NbRh3 contact on Si(001), with Ti segregation
functional: ML-r2SCAN with HSE06 band edges
remark: this method failed a lab check
hole barrier: 0.52 eV

YGa6 contact on Si(111), with Mg segregation
functional: ML-r2SCAN with HSE06 band edges
remark: this method failed a lab check
hole barrier: 0.72 eV

Ni2Si on 3C-SiC(001)
functional: ML-r2SCAN with HSE06 band edges
remark: this method failed a lab check
hole barrier: 1.57 eV

Pt7Cu contact on 3C-SiC(001)
functional: ML-r2SCAN with HSE06 band edges
remark: this method failed a lab check
hole barrier: 1.46 eV